Approximate values from a learned model for materials that may not exist:

| crystal | space group | theory | result |
|---|---|---|---|
| Na6MgCl8 | Fm-3m | ML-r2SCAN, quasi-harmonic to first order | mean linear thermal expansion at 300 K by r2SCAN 35 10⁻⁶/K |
| PbMg2 | I4/mmm, no. 139 | ML-r2SCAN, quasi-harmonic to first order | mean linear thermal expansion at 300 K by r2SCAN 21 10⁻⁶/K |
| Sc7B6Ta6N | R-3m, no. 166 | ML-r2SCAN, quasi-harmonic to first order | mean linear thermal expansion at 300 K by r2SCAN 6 10⁻⁶/K |
| ScZr4Cu | P4/mmm, no. 123 | ML-r2SCAN, quasi-harmonic to first order | mean linear thermal expansion at 300 K by r2SCAN 9 10⁻⁶/K |
| C4H10N12O2 | Cc, no. 9 | ML-r2SCAN, quasi-harmonic to first order | mean linear thermal expansion at 300 K by r2SCAN 20 10⁻⁶/K |
| Mn2AlZn3Cu6Pd24 | Pm, no. 6 | ML-r2SCAN meta-GGA | mean linear thermal expansion at 300 K 13 ppm/K |
| Ge2Si | P43212 | ML-r2SCAN meta-GGA | mean linear thermal expansion at 300 K 6 ppm/K |
| Zr2Fe3Ru | P63/mmc | ML-r2SCAN, quasi-harmonic to first order | mean linear thermal expansion at 300 K by r2SCAN 8 10⁻⁶/K |
| Zr2HfO6 | P42/mnm | ML-r2SCAN, quasi-harmonic to first order | mean linear thermal expansion at 300 K by r2SCAN 3 10⁻⁶/K |
| Sr4BeCoSb4 | Cmme, no. 67 | ML-r2SCAN+rVV10 | mean linear thermal expansion at 300 K 13 ppm/K |
| Ce2YH6 | I4/mmm, no. 139 | ML-r2SCAN, quasi-harmonic to first order | mean linear thermal expansion at 300 K by r2SCAN 12 10⁻⁶/K |
| LiSr3RuO6 | R-3c, no. 167 | ML-r2SCAN, quasi-harmonic to first order | mean linear thermal expansion at 300 K by r2SCAN 14 10⁻⁶/K |
| MnB4 | C2/m | ML-r2SCAN, quasi-harmonic to first order | mean linear thermal expansion at 300 K by r2SCAN 5 10⁻⁶/K |
| ordered Ge0.5Sn0.5 | I4/m, no. 87 | ML-r2SCAN, quasi-harmonic to first order | mean linear thermal expansion at 300 K by r2SCAN 7 10⁻⁶/K |
| Al2CrO5 | Cmcm, no. 63 | ML-r2SCAN, quasi-harmonic to first order | mean linear thermal expansion at 300 K by r2SCAN 6 10⁻⁶/K |
| Ca3PdAg2 | P4/mmm, no. 123 | ML-r2SCAN, quasi-harmonic to first order | mean linear thermal expansion at 300 K by r2SCAN 19 10⁻⁶/K |
| alpha-Ca2SiO4 | P-3m1, no. 164 | ML-r2SCAN, quasi-harmonic to first order | mean linear thermal expansion at 300 K by r2SCAN 9 10⁻⁶/K |
| Zr2Sc7MoN4 | R3 | ML-r2SCAN, quasi-harmonic to first order | mean linear thermal expansion at 300 K by r2SCAN 7 10⁻⁶/K |
| CdInGaO4 | Cmcm, no. 63 | ML-r2SCAN, quasi-harmonic to first order | mean linear thermal expansion at 300 K by r2SCAN 5 10⁻⁶/K |
| Ba3VO4 | R-3, no. 148 | ML-r2SCAN+U | mean linear thermal expansion at 300 K 13 ppm/K |
| La2WMoC3 | Cm, no. 8 | ML-r2SCAN, quasi-harmonic to first order | mean linear thermal expansion at 300 K by r2SCAN 6 10⁻⁶/K |
| IrGa2Si2 | I4/mmm, no. 139 | ML-r2SCAN meta-GGA | mean linear thermal expansion at 300 K 11 ppm/K |
| Rb2NiCuF6 | Fm-3m, no. 225 | ML-r2SCAN, quasi-harmonic to first order | mean linear thermal expansion at 300 K by r2SCAN 20 10⁻⁶/K |
| ordered CdSe0.75S0.25 | R3m, no. 160 | ML-r2SCAN+rVV10 | mean linear thermal expansion at 300 K 4 ppm/K |
| Y14Al3Zn2Ag6Pd6 | I4/mmm, no. 139 | ML-r2SCAN meta-GGA | mean linear thermal expansion at 300 K 13 ppm/K |
| C8Se7N | P3_1, no. 144 | ML-r2SCAN, quasi-harmonic to first order | mean linear thermal expansion at 300 K by r2SCAN 16 10⁻⁶/K |
| ThH2Se | Pmmn, no. 59 | ML-r2SCAN+rVV10, quasi-harmonic to first order | mean linear thermal expansion at 300 K by r2SCAN 10 10⁻⁶/K |
| Cu2GeSeS2 | P-1, no. 2 | ML-r2SCAN meta-GGA | mean linear thermal expansion at 300 K 12 ppm/K |
| Ti2GaN MAX phase | - | ML-r2SCAN, quasi-harmonic to first order | mean linear thermal expansion at 300 K by r2SCAN 8 10⁻⁶/K |
| EuZnIO6 | P312, no. 149 | ML-r2SCAN meta-GGA | mean linear thermal expansion at 300 K 7 ppm/K |
| H12RhC10I2N | P-1, no. 2 | ML-r2SCAN meta-GGA | mean linear thermal expansion at 300 K 22 ppm/K |
| Li2Al12As3P11 | P21 | ML-r2SCAN meta-GGA | mean linear thermal expansion at 300 K 5 ppm/K |